{"formula": "Ti₃Ga contact on ZnO(10-10)", "xc": "ML-r2SCAN", "interface energy E_int [J m⁻²]": -3.61}
{"formula": "silver calcium gallium fluoride AgCaGaF₆", "sg": "P-31c, No. 163", "xc": "ML-r2SCAN", "ε∞": 2.23}
{"formula": "MgS(100) [Fm-3m]/BaSnO₃(110) [Pm-3m] interface", "xc": "ML-r2SCAN+rVV10 with HSE06 band edges", "valence band offset of MgS with respect to BaSnO₃ [eV]": 2.03}
{"formula": "antifluorite-type Li₂O(110) with an Al(001) overlayer", "xc": "ML-r2SCAN+rVV10", "remark": "this method failed a lab check", "work of separation W_sep [J m⁻²]": 1.15}
{"formula": "a-Ni₀.₇₄N₀.₁₃P₀.₁₃", "xc": "ML-r2SCAN", "remark": "a learned potential made the glass", "mass density (ρ) [g/cm^3]": 7.79}
{"formula": "MgBe4Se5", "sg": "I-4", "xc": "ML-HSE06", "estimated energy gap [eV]": 3.77}
{"formula": "Al₀.₃₁₂₅Ga₀.₆₈₇₅As₀.₁₂₅Sb₀.₈₇₅/In₀.₁₂₅Al₀.₂₅Ga₀.₆₂₅As₀.₁₂₅Sb₀.₈₇₅ interface, (001) orientation, at the in-plane lattice constant of InP", "xc": "ML-HSE06 with spin–orbit coupling", "remark": "this method failed a lab check", "conduction band offset of In₀.₁₂₅Al₀.₂₅Ga₀.₆₂₅As₀.₁₂₅Sb₀.₈₇₅ with respect to Al₀.₃₁₂₅Ga₀.₆₈₇₅As₀.₁₂₅Sb₀.₈₇₅ [eV]": -0.08}
{"formula": "crystalline NiTc in contact with a-Al₂O₃, with 2 interfacial O atoms per nm²", "xc": "ML-r2SCAN", "remark": "a learned potential made the glass; this method failed a lab check", "WF_eff [eV]": 4.84}
{"formula": "Ge₃Mg₈P₁₆Si₄Ti", "sg": "Pnnn, No. 48", "xc": "ML-GW (G₀W₀@r2SCAN)", "estimated energy gap [eV]": 1.91}
{"formula": "Bi4Mn3Ga2Te9", "sg": "C2", "case": "(001) surface", "xc": "ML-r2SCAN", "surface formation energy [J m⁻²]": 0.22}
{"formula": "CsTlF4", "sg": "Pbcm", "case": "Gd on Tl's site", "xc": "an ML model of the study of a defect (r2SCAN, against HSE06's band edges)", "remark": "further charges may be stable", "energy of formation of the defect with the Fermi energy at the gap centre, in the growth limit that favours it [eV]": -0.05}
{"formula": "MgTi2O2(PO4)2", "sg": "P21/c", "case": "Al on Mg's site", "xc": "ML-DD-RSH-CAM", "remark": "further charges may be stable", "trap level Et − Ev (0/−1) [eV]": 6.17}
{"formula": "hafnium (Hf)", "sg": "P6₃/mmc, No. 194", "case": "dilute solid solution of tin", "xc": "ML-r2SCAN", "ΔH_sol (elemental solute reference) [eV]": -0.83}
{"formula": "BBr₃K", "sg": "I-4m2, No. 119", "xc": "ML-HSE06", "estimated energy gap [eV]": 5.16}
{"formula": "calcium gallium antimonide Ca₄Ga₃Sb", "sg": "Pmm2, No. 25", "xc": "ML-r2SCAN", "free-carrier plasma frequency [eV]": 2.61}
{"formula": "Mg0.1875Zn0.8125O/Al0.125Ga0.875N on GaN(0001)", "xc": "ML-HSE06 with spin–orbit coupling", "remark": "this method failed a lab check", "conduction band offset of Al₀.₁₂₅Ga₀.₈₇₅N with respect to Mg₀.₁₈₇₅Zn₀.₈₁₂₅O [eV]": 0.25}
{"formula": "strontium zirconium oxide Sr₂Zr₃O₈", "sg": "C2/m, No. 12", "case": "point defect Rb(Sr), optimal growth conditions for forming the defect", "xc": "ML-r2SCAN with HSE06 band edges", "remark": "further charges may be stable", "formation energy with the Fermi level at midgap [eV]": 0.48}
{"formula": "Ba10Mg5W3S2O30", "sg": "I4/m", "case": "(100) surface", "xc": "ML-r2SCAN", "surface formation energy [J m⁻²]": 1.05}
{"formula": "amorphous boron hafnium oxynitride (B₀.₇₅Hf₀.₂₅O₀.₇₆₂N₀.₅₇₅)", "xc": "ML-r2SCAN with HSE06's shift", "remark": "a learned potential made the glass; this method failed a lab check", "estimated Tauc-plot optical bandgap [eV]": 4.27}
{"formula": "Cs₂Se₃(010) [Cmc2₁] contacted by Ni(100) [Fm-3m]", "xc": "ML-r2SCAN+rVV10 with HSE06 band edges", "remark": "this method failed a lab check", "n-SBH [eV]": 0.34}
{"formula": "SrMgOsO6", "sg": "P312", "xc": "ML-r2SCAN", "electron effective mass [m_0]": 1.44}
{"formula": "zinc gallium nitride ZnGa₃₅N₃₆", "sg": "P3m1, No. 156", "case": "(01-12) slab", "xc": "ML-r2SCAN+rVV10", "surface formation energy [J m⁻²]": 2.04}
{"formula": "arsenene monolayer on a Pt(110) electrode", "xc": "ML-r2SCAN+rVV10 with HSE06 band edges", "remark": "this method failed a lab check", "n-SBH [eV]": 0.88}
{"formula": "ZrO₂(111) (baddeleyite type) with an Al(111) overlayer", "xc": "ML-r2SCAN+rVV10 with HSE06 band edges", "n-SBH [eV]": 0.95}